Approximate values from a learned model for materials that may not exist.

When amorphous Si50Sc25Al17La8 oxynitride with 21% N is calculated with ML-r2SCAN (remark: a learned potential made the glass), the ΔE_form is -2.8 eV per atom.

We ran ML-HSE06 on C8H12CdN6O4Se2 (P2_1/c) and found that its predicted band gap is 4.0 eV.

When Y2Co5B4 (Fmm2) is calculated with ML-r2SCAN, the K_0 is 189 GPa.

We ran an ML model of the study of adsorption in HSE06 (starting from r2SCAN's structures) on a BiIn2GaS6(010) slab (Cm) and found that its hydrogen adsorption energy calculated with the HSE06 hybrid functional is 0.0 eV.